Surrogate-model predictions

RuO$_{2}$(110)/CuPN$_{2}$(110) junction by surrogate r2SCAN+rVV10 (remark: this method failed a lab check: work of separation) => W$_{sep}$ 1.65 J/m2
Im-3m W(110) on P-62m CaAgP(10-10) by surrogate r2SCAN+rVV10 (remark: this method failed a lab check: work of separation) => W$_{sep}$ 3.3 J/m2
MgPd(110)/NaI(100) junction by surrogate r2SCAN+rVV10 (remark: this method failed a lab check: work of separation) => W$_{sep}$ 0.47 J/m2
Ni$_{3}$Si(110)/V$_{3}$Sn(100) junction by surrogate r2SCAN+rVV10 => W$_{sep}$ 4.76 J/m2
HoTl(111)/VIr$_{3}$(100) junction by surrogate r2SCAN+rVV10 => W$_{sep}$ 3.97 J/m2
I41md NbAs(001) on Fm-3m PbSe(100) by surrogate r2SCAN+rVV10 (remark: this method failed a lab check: work of separation) => W$_{sep}$ 2.55 J/m2
Ag$_{3}$Sn(001)/Sm(0001) junction by surrogate r2SCAN+rVV10 => W$_{sep}$ 2.37 J/m2
PtSb(10$\bar{1}$0)/W$_{5}$Si$_{3}$(110) junction by surrogate r2SCAN+rVV10 => W$_{sep}$ 2.64 J/m2
TiC(100)/CaCl$_{2}$(110) junction by surrogate r2SCAN+rVV10 (remark: this method failed a lab check: work of separation) => W$_{sep}$ 0.31 J/m2
Bi$_{4}$Se$_{3}$(0001)/ZrGe(010) junction by surrogate r2SCAN+rVV10 => W$_{sep}$ 1.36 J/m2
Ti$_{2}$C(110)/ZnTe(110) junction by surrogate r2SCAN+rVV10 (remark: this method failed a lab check: work of separation) => W$_{sep}$ 2.7 J/m2
Pm-3m AuZn(100) on I41md TaAs(103) by surrogate r2SCAN+rVV10 => W$_{sep}$ 1.82 J/m2
Imm2 SrSi6N8(010) on P-3m1 CaMg2Bi2(0001) by surrogate r2SCAN+rVV10 => W$_{sep}$ 1.2 J/m2
Pbam Ru5Si3(110) on F-43m InSb(110) by surrogate r2SCAN+rVV10 (remark: this method failed a lab check: work of separation) => W$_{sep}$ 2.42 J/m2
ZrRu(100)/Ag$_{2}$F(10$\bar{1}$0) junction by surrogate r2SCAN+rVV10 => W$_{sep}$ 3.81 J/m2
CuAlSe$_{2}$(103)/B$_{6}$O(01$\bar{1}$2) junction by surrogate r2SCAN+rVV10 => W$_{sep}$ 1.53 J/m2